Predictions of a model fitted to DFT for known or invented materials (not simulated directly)

Calculations on PbTiO3/SrGeO3 on K0.5Ag0.5TaO3(001) with an ML model of a dielectric-dependent hybrid with spin–orbit coupling (remark: this method failed a lab check) yield an electron barrier from the first layer into the second of -1.37 eV.
Calculations on the β-(Al0.375Ga0.625)2O3–β-Al1.5In0.25Ga0.25O3 heterointerface, (010) orientation, at the in-plane lattice constant of β-Al0.5In0.25Ga1.25O3 with an ML model of a dielectric-dependent hybrid with spin–orbit coupling (remark: this method failed a lab check) yield an electron barrier from the first layer into the second of 0.20 eV.